# Properties predicted by machine learning for known or invented materials (not first-principles results)

At the ML-r2SCAN meta-GGA level, CaRhGa5 (space group No. 123) shows an absorption of a small sphere in water (400 to 700 nm) of 14.4 μm²/μm³. At the ML-r²SCAN+rVV10 level, K2Tl2Cd2HgSe6 (space group No. 9) (T = 300 K) shows a median free path (heat carriers) of 6.5 nm. At the ML-r2SCAN meta-GGA level, Pt2NiIn (space group No. 123) shows a spin polarisation at Fermi level of -54 %. According to ML-r2SCAN meta-GGA, Cr3TeSe2 (space group Cmcm) has a sunlight absorbed by an opaque piece of 61.7 %.